Surrogate-model predictions for possibly hypothetical materials (not simulated directly)

[ML-r2SCAN+rVV10] orthorhombic CsFeSe2 in Immm, orthorhombic, neutral V(Fe) center, Fe-rich: formation energy E_f = 2.6 eV
[ML-r²SCAN] hexagonal In4SiC4 in P63mc, hexagonal, neutral V(C) center, C-rich: formation energy E_f = 0.3 eV
[ML-r²SCAN] rhombohedral CaO in R32, rhombohedral, neutral V(O) center, O-rich: formation energy E_f = 7.0 eV
[ML-r2SCAN+rVV10] monoclinic YBi3S6 in P21/m, monoclinic, neutral V(Y) center, Y-rich: formation energy E_f = 8.0 eV
[ML-r²SCAN] triclinic C9H9NO2 in P-1, triclinic, neutral V(O) center, O-rich: formation energy E_f = 2.7 eV
[ML-r²SCAN] monoclinic Ca2Sc6Mg11 in P21/c, monoclinic, neutral V(Ca) center, Ca-rich: formation energy E_f = 1.7 eV
[ML-r2SCAN+rVV10] CaBi3 in Pm-3m, neutral Ca vacancy, Ca-rich: formation energy E_f = 2.3 eV
[ML-r²SCAN] TiZnNiPt in Pm, neutral Ti vacancy, Ti-rich: formation energy E_f = 2.8 eV
[ML-r²SCAN] orthorhombic PbZrO4 in Cmmm, orthorhombic, neutral V(O) center, O-rich: formation energy E_f = 2.6 eV
[ML-r²SCAN] Pd5Pt2Zn5 in Cmcm, neutral Zn vacancy, Zn-rich: formation energy E_f = 2.0 eV
[ML-r2SCAN+U] monoclinic Fe6In7GaO21 in P21/m, monoclinic, neutral V(O) center, O-rich: formation energy E_f = 3.7 eV
[ML-r²SCAN] rhombohedral AgGa15O24 in R3, rhombohedral, neutral V(O) center, O-rich: formation energy E_f = 1.3 eV
[ML-r²SCAN] cubic GaAl3N4 in P-43m, cubic, neutral V(N) center, N-rich: formation energy E_f = 5.8 eV
[ML-r²SCAN] monoclinic NbV2N3 in C2/m, monoclinic, neutral v(N) center, N-rich: formation energy E_f = 2.2 eV
[ML-r2SCAN+rVV10] trigonal Zn4CdSe5 in P3m1, trigonal, neutral V(Se) center, Se-rich: formation energy E_f = 2.6 eV
[ML-r²SCAN] Ca7Bi12O24 in P-1, neutral O vacancy, O-rich: formation energy E_f = 2.6 eV
[ML-r²SCAN] rhombohedral La12CN7 in R-3, rhombohedral, neutral V(C) center, C-rich: formation energy E_f = 0.9 eV
[ML-r2SCAN+rVV10] triclinic Zn3Te6Se4 in P-1, triclinic, neutral V(Se) center, Se-rich: formation energy E_f = 1.2 eV
[ML-r²SCAN] monoclinic SrSiGe3O9 in P2, monoclinic, neutral V(Si) center, Si-rich: formation energy E_f = 13.7 eV
[ML-r²SCAN] rhombohedral Na2Pt3Te in R-3m, rhombohedral, neutral V(Pt) center, Pt-rich: formation energy E_f = 0.8 eV
[ML-r2SCAN+rVV10] rhombohedral Sb2TeS2 in R-3m, rhombohedral, neutral V(Sb) center, Sb-rich: formation energy E_f = 1.5 eV
[ML-r²SCAN] orthorhombic Mn2GeO4 in Pnma, orthorhombic, neutral V(Mn) center, Mn-rich: formation energy E_f = 3.6 eV
[ML-r²SCAN] HfScN in P3m1, neutral N vacancy, N-rich: formation energy E_f = 4.6 eV
[ML-r²SCAN] HfSn2Se6 in Pnnm, neutral Se vacancy, Se-rich: formation energy E_f = 1.3 eV